Estimates, from a fitted model

For each compound: ML-estimated fundamental band gap [eV]; ML-estimated bulk modulus B [gigapascals]
Cd0.7Sn0.3S (No. 225) = 1.8, 59
Pb0.99Sr0.01Te0.6Se0.35S0.05 = 0.30, 44.5
Sn0.27Te0.08Fe0.73Se0.92 = 0.69, 41.9
Li2Ru0.9Sn0.1O3 (P21/m) = 0.36, 103
Tl6Se0.9Te0.1I4 = 1.8, 16.1
Sr2.85Ca0.15BiN = 0.9, 49.9
Sr2MgCrO6 = 1.5, 132
LuSr2Y5O11 = 5.4, 133
Al0.53Ga0.47N = 4.6, 207
S0.5O0.5 = 3.5, 9.1
Al0.1In0.9Sb = 0.40, 47.9
CsSrCO3F (No. 187) = 6.4, 47.8
LaTlS2 = 2.5, 39.9
La3MgAlSe7 = 2.4, 52
Sr0.2Ca0.8SiP2O8 (No. 12) = 7.9, 96
YbTmMn2O7 = 1.7, 203
CaBa2N2 = 1.4, 46.9
CdSiN2 = 3.2, 185
CuO4Tb2 = 1.5, 147
Sr2CaMoSe6 = 1.2, 40.7
AgFe2S4Ta = 1.3, 47.7
SrCu0.8Ag0.2P = 1.3, 67
Na2In2GeO6 = 3.7, 84
TaAgTe2O7 = 3.4, 53